These calculated values have been blurred a little, so none is exact

Calculations on a zinc–magnesium defect pair (ZnAl–MgAl) in alpha-Al2O3 (R-3c) with approximate HSE06 yield a (0/-) charge transition level above the VBM of 0.76 eV.
Calculations on a nitrogen–hafnium defect pair (NO–HfZr) in monoclinic ZrO2 with approximate HSE06 yield a complex binding energy (positive if bound) for Hf_Zr (q = 0) + N_O (q = -1) → (Hf_Zr–N_O) (q = -1) of 0.01 eV.
Calculations on Ta on Hf's site next to a vacancy of O in HfZrO4 (Pc) (an ordered alloy) with approximate HSE06 yield a complex binding energy (positive if bound) for Ta_Hf (q = -1) + V_O (q = -1) → (Ta_Hf–V_O) (q = -2) of 0.94 eV.
With approximate HSE06, we obtain for a nitrogen–aluminum defect pair (NO–AlHf) in o-HfO2 (Pca21) (remark: Al_Hf–N_O(+4) has rearranged away from the named sites) a (4+/3+) charge transition level above the VBM of 1.05 eV.
Calculations on a scandium–carbon defect pair (ScAl–CN) in wurtzite AlN with approximate HSE06 yield a (3+/0) charge transition level above the VBM of 0.73 eV.
Calculations on titanium interstitial migration in zinc-blende InP (F-43m) (q=+2, unpaired electrons: 2) with approximate HSE06 yield a migration barrier in all three dimensions of 1.27 eV.
With approximate HSE06, we obtain for N migration by the interstitial mechanism in GaSb (F-43m) (zinc-blende, charge 0, unpaired electrons: 1) (remark: The search reached its limit of time before it had tried every likely hop, so a lower path is likelier than usual; The final single points moved r2SCAN's barrier by +0.23 eV, so it depends on the k-points, or on which electronic state a run finds) a migration barrier in all three dimensions of 0.51 eV.
Calculations on a magnesium–aluminum defect pair (MgSi–AlSi) in low quartz (SiO2) with approximate HSE06 (remark: Al_Si–Mg_Si(-3) may not be converged) yield a complex binding energy (positive if bound) for n-type limit, EF = Ec of -2.21 eV.
Calculations on a vacancy–fluorine defect pair (VZr–FO) in ZrSiO4 (I41/amd) with approximate HSE06 (remark: the host may rearrange around F_O(-1); v_Zr(-4) may not be converged) yield a complex binding energy (positive if bound) for Fermi level at the host's own trapped electron's level of 0.15 eV.
Calculations on vacancy-assisted diffusion of substitutional manganese on nickel sites in orthorhombic NiSi (Pnma) with approximate r²SCAN yield a migration barrier in all three dimensions of 2.77 eV.
Calculations on germanium interstitial migration in zircon-type HfSiO4 (I41/amd) (q=+4) with approximate r²SCAN (remark: r2SCAN's barrier changed by +0.46 eV from the smaller supercell to the larger, so it may not be converged in the cell's size) yield an Em along [0 0 1] of 1.11 eV.
Calculations on a selenium–nitrogen defect pair (SeAs–NAs) in zinc-blende GaAs with approximate HSE06 yield a complex binding energy (positive if bound) for neutral defects of -0.21 eV.
With approximate HSE06, we obtain for F on O's site next to N on O's site in rutile GeO2 (P42/mnm) (remark: F_O–N_O(+4) may not be converged) a (4+/+) charge transition level above the VBM of -0.26 eV.
Calculations on Ge on Si's site next to S on Si's site in diamond cubic Si (Fd-3m) with approximate HSE06 yield a complex binding energy (positive if bound) for p-type limit, EF = Ev of -0.06 eV.
With approximate HSE06, we obtain for an yttrium–niobium defect pair (YTi–NbTi) in anatase (TiO2) a (+/0) charge transition level above the VBM of 0.87 eV.
Calculations on a hydrogen–hydrogen defect pair (H_i–H_i) in beta-SiC with approximate HSE06 yield a complex binding energy (positive if bound) for p-type limit, EF = Ev of -0.12 eV.
With approximate HSE06, we obtain for an oxygen–oxygen defect pair (O_i–O_i) in β-Ga2O3 (remark: O_i–O_i(-4) may not be converged) a (2-/4-) charge transition level above the VBM of 4.17 eV.
Calculations on an indium–germanium defect pair (InGa–GeGa) in wurtzite GaN (P63mc) with approximate HSE06 yield a complex binding energy (positive if bound) for Ge_Ga (q = +1) + In_Ga (q = 0) → (Ge_Ga–In_Ga) (q = +1) of -0.08 eV.
Calculations on antimony interstitial migration in wurtzite BeO (P63mc) (q=+3) with approximate r²SCAN (remark: In r2SCAN a form with the displaced host atom further from the guest, or the host further rearranged, lies up to 0.1 eV below the lowest compact form) yield a migration barrier in all three dimensions of 1.94 eV.
With approximate HSE06, we obtain for a hafnium–germanium defect pair (HfLa–GeLa) in A-type La2O3 (remark: the host may rearrange around Ge_La–Hf_La(-2)) a complex binding energy (positive if bound) for Ge_La (q = -3) + Hf_La (q = +1) → (Ge_La–Hf_La) (q = -2) of 0.7 eV.
With approximate HSE06, we obtain for Zr on In's site next to a vacancy of O in bixbyite In2O3 (Ia-3) a complex binding energy (positive if bound) for Zr_In (q = +1) + V_O (q = +1) → (Zr_In–V_O) (q = +2) of -0.93 eV.
Calculations on a carbon–carbon defect pair (C_i–C_i) in C (Fd-3m) with approximate HSE06 yield a complex binding energy (positive if bound) for p-type limit, EF = Ev of 5.25 eV.
Calculations on a vacancy of B next to a vacancy of N in h-BN (P63/mmc) with approximate HSE06 (remark: v_B can rearrange into a lower defect) yield a complex binding energy (positive if bound) for V_B (q = -1) + V_N (q = 0) → (V_B–V_N) (q = -1) of 5.84 eV.
Calculations on F on O's site next to Si on Zn's site in wurtzite ZnO (P63mc) with approximate HSE06 yield a complex binding energy (positive if bound) for F_O (q = +1) + Si_Zn (q = +2) → (F_O–Si_Zn) (q = +3) of -1.6 eV.
Calculations on C on Si's site next to interstitial H in zinc-blende SiGe (F-43m) (an ordered alloy) with approximate HSE06 (remark: C_Si–H_i(-1) can rearrange into a lower defect; C_Si–H_i can rearrange into a lower defect) yield a (0/-) charge transition level above the VBM of 1.03 eV.
With approximate HSE06, we obtain for a silicon–nitrogen defect pair (SiSc–NO) in cubic Sc2O3 (Ia-3) a (4+/3+) charge transition level above the VBM of 1.17 eV.